Estimates for ideal, clean interfaces

Formula; Method; Remark; Work of separation [J m⁻²]
P63/mmc V2AlC(0001) on Pmn21 WTe2(001); estimated r²SCAN+rVV10; -; 1.86
Im-3m Cs(110) on F-43m SiC(110); estimated r²SCAN+rVV10; this method failed a lab check: work of separation; 0.97
Fm-3m Ir(111) on Fm-3m BaO(100); estimated r²SCAN+rVV10; this method failed a lab check: work of separation; 1.04
tetragonal Bi2O2Te(101)/monoclinic ScTaO4(110); estimated r²SCAN+rVV10; -; 0.77
Sc(0001) on SrVO3(110) (cubic perovskite structure); estimated r²SCAN+rVV10; this method has passed no lab check, and failed one on pairs that react; 3.38
β-BeO2H2(001)/orthorhombic PtO2(110); estimated r²SCAN+rVV10; -; 1.35
cubic OsSi(110)/cubic RbHgF3(110); estimated r²SCAN+rVV10; -; 2.25
cubic ScPdSb(100)/trirutile MgSb2O6(100); estimated r²SCAN+rVV10; -; 2.09
rhombohedral Ba2PCl(10-14)/chalcopyrite CuBS2(110); estimated r²SCAN+rVV10; -; 0.86
CrB-type TaB(010)/hexagonal Tb(0001); estimated r²SCAN+rVV10; -; 4.07
face-centered cubic Rh(100)/cubic V3Sb(100); estimated r²SCAN+rVV10; -; 5.22
P21/c BaO2H2(001) on R-3m Sr2NI(0001); estimated r²SCAN+rVV10; -; 0.24